crystal	symmetry	case	theory	ionization potential [eV]
Ba3Ce2S7(1 1 6) surface	I4/mmm, #139	from the bulk band edges	ML-r²SCAN+rVV10	5.07
wurtz-kesterite Ag2ZnSiS4(0 1 1) surface	-	from the bulk band edges	ML-DFT (r2SCAN)	6.09
KSr15Sn10Bi(2 0 -1) surface	C2, #5	from the bulk band edges	ML-r²SCAN+rVV10	2.95
CaAg2HfO4(1 1 2) surface	C2/m, #12	from the bulk band edges	ML-hybrid DFT (HSE06)	5.73